Estimated by a model fitted to DFT

Calculations on Mg on Si's site next to interstitial Li in diamond cubic Si in Fd-3m with ML-estimated HSE (remark: shallow levels aren't counted) yield a (0/−1) CTL above the VBM of 0.26 eV.
With ML-predicted HSE, we obtain for the (In_Ga–Vac_Ga) defect complex in wurtzite GaN (remark: shallow levels aren't counted) a (−2/−3) CTL above the VBM of 2.25 eV.